Neither calculated nor measured, every value below is a machine-learned model's estimate of what the named method would find. Some random noise has been added.

For reference, the ML-predicted hybrid DFT (HSE06) binding energy of the complex for neutral pair from neutral constituents (energy released on pairing) for interstitial Mo adjacent to interstitial Ag in sinoite (Si₂N₂O) is about 0.8 eV.
We consider a sulfur–titanium defect pair (SN–TiSi) in β-Si$_{3}$N$_{4}$ (P6$_{3}$/m, hexagonal), for which the ML-predicted hybrid DFT (HSE06) binding energy (positive if bound) for neutral pair from neutral constituents is about 1.8 eV.
Here the association energy (neutral defects, energy cost of separating the pair) for interstitial Fe next to interstitial Nb in wurtzite GaN (P63mc) is given by ML-predicted hybrid DFT (HSE06) as about 2.58 eV.
For reference, the ML-predicted hybrid DFT (HSE06) binding energy (neutral pair relative to its separate neutral parts, positive if bound) for the Ni adatom and the Ag adatom on neighbouring sites in 1L-WSe₂ is 1.6 eV.
Note that the ML-predicted hybrid DFT (HSE06) association energy (neutral defects, energy released on pairing) for Si at the Cd position next to interstitial O in cadmium telluride is 2.8 eV.
Here the association energy (positive if bound) for neutral defects for a complex of Ru at an interstitial site and N on the As site in cubic BAs is given by ML-predicted hybrid DFT (HSE06) as about 2.54 eV.
Result for a Mo–H defect pair (Mo(Ga)–H(i)) in monoclinic gallium sesquioxide, ML-predicted hybrid DFT (HSE06) level, binding energy (positive if they attract) (between neutral defects): 0.03 eV.
In ML-predicted hybrid DFT (HSE06), the E_bind (neutral pair from neutral constituents, energy cost of separating the pair) associated with a complex of a Pt interstitial and a H-for-F substitution in CaF₂ (calcium difluoride) (No. 225) is 5.5 eV.
What does ML-predicted hybrid DFT (HSE06) give for the binding energy E_b (neutral defects, energy released on pairing) of a defect pair of a silicon dopant on an oxygen site and a sulfur interstitial in θ-alumina (C2/m, #12)? 3.5 eV.
Going by ML-predicted hybrid DFT (HSE06), the complex binding energy for neutral pair from neutral constituents (isolated defects minus complex) for the Cu_W–Mn_i center in 2H-tungsten diselenide should be 4.0 eV.
For the complex formed by Hf replacing Ti and Sb replacing O (HfTi–SbO) in anatase titania (I4₁/amd), we find the ML-predicted hybrid DFT (HSE06) pairing energy for neutral pair from neutral constituents (isolated defects minus complex) to be -0.51 eV.
Going by ML-predicted hybrid DFT (HSE06), the Eb (positive = bound) for neutral pair from neutral constituents for a defect pair of a Li interstitial and a Nb interstitial in cuprite (Cu₂O) should be 2.4 eV.
For the V<sub>O</sub>–Sc<sub>i</sub> center in B1 magnesium oxide, the E<sub>b</sub> (isolated defects minus complex) for neutral pair from neutral constituents at the ML-predicted hybrid DFT (HSE06) level of theory is 3.8 eV.
